ML estimates (not first-principles results)

a-Hf-La-Zr-O-N (cation ratio Hf:La:Zr = 50:39:11, N/(N+O) = 0.26); ML-r2SCAN with HSE06's shift (remark: a learned potential made the glass; this method failed a lab check); estimated optical band gap Eg from the Tauc plot: 3.6 eV
amorphous Si58Ir42 oxynitride with 11% N; ML-r2SCAN with HSE06's shift (remark: a learned potential made the glass; this method failed a lab check); estimated optical band gap Eg from the Tauc plot: 4.0 eV